Machine-learning estimates, not calculations

[ML-predicted r²SCAN+rVV10] Au(111)/Zn(0001) interface: work of separation W_sep = 1.89 J/m2
[ML-predicted r²SCAN+rVV10] TaN(11-20) (P-62m)/InGaAs2(001) [zincblende (100)] interface (remark: this method failed a lab check: work of separation): work of separation W_sep = 0.86 J/m2
[ML-predicted r²SCAN+rVV10] RuB2(110)/Bi2S3(100) interface (remark: this method failed a lab check: work of separation): work of separation W_sep = 1.09 J/m2
[ML-predicted r²SCAN+rVV10] LaMg(110)/WS2(0001) interface (remark: this method failed a lab check: work of separation): work of separation W_sep = 1.08 J/m2
[ML-predicted r²SCAN+rVV10] Zr5Si3(10-10)/tetragonal MoO2(100) interface: work of separation W_sep = 3.04 J/m2
[ML-predicted r²SCAN+rVV10] Fm-3m BaF2(111) on Pnma SrCaGe(100): work of separation W_sep = 0.44 J/m2
[ML-predicted r²SCAN+rVV10] YPt3(110)/Ir(110) interface: work of separation W_sep = 4.42 J/m2
[ML-predicted r²SCAN+rVV10] TiW(100) [bcc (100)]/YGe(111) interface: work of separation W_sep = 2.84 J/m2
[ML-predicted r²SCAN+rVV10] Fd-3m LuIr2(110) on Fd-3m NdMg2(110): work of separation W_sep = 3.65 J/m2
[ML-predicted r²SCAN+rVV10] ScAl3(100)/LaGa2(10-12) interface: work of separation W_sep = 1.92 J/m2
[ML-predicted r²SCAN+rVV10] Cu3Al(100)/ErMg(111) interface: work of separation W_sep = 2.72 J/m2
[ML-predicted r²SCAN+rVV10] I4/mmm Ca4As2O(101) on P63/mmc SrAgP(10-10): work of separation W_sep = 1.24 J/m2
[ML-predicted r²SCAN+rVV10] TaIr3(111)/Pm(0001) interface: work of separation W_sep = 3.8 J/m2
[ML-predicted r²SCAN+rVV10] Ag(111) coating on scheelite-type CaMoO4(001) (remark: this method failed a lab check: a work of adhesion's change between two substrates): work of separation W_sep = 0.5 J/m2
[ML-predicted r²SCAN+rVV10] P63/mcm Sc5Si3(10-10) on P63/mmc Pt2Si3(10-10): work of separation W_sep = 3.1 J/m2
[ML-predicted r²SCAN+rVV10] ScAl3(100)/Al4C3(0001) interface (remark: this method failed a lab check: work of separation): work of separation W_sep = 1.22 J/m2